* LiAsF6·H2O in Imma: ML-r2SCAN predicted direct gap E_g,dir with spin-orbit coupling included 5.68 eV
* FeCo3Bi2Te2MoO18 in C2/m: ML-r2SCAN largest local moment 3.79 μB